crystal	symmetry	theory	permittivity at 633 nm (ε2)
ZnPd3La2As4	P-4m2, #115	ML-r2SCAN	15.6
Th5Ni4Zn	P4/mmm	ML-r2SCAN	22.6
Al4Sc3Ge2	P-62m, #189	ML-r2SCAN	28.7
MgPt3	R-3m, #166	ML-r2SCAN	20.0